{"compound": "SrLi4P2", "space_group": "R-3m", "system": "vanadium-for-Li substitution", "method": "ML-r2SCAN with HSE06 band edges", "remark": "further charges may be stable", "(−/0) charge transition level above the VBM [eV]": 1.56}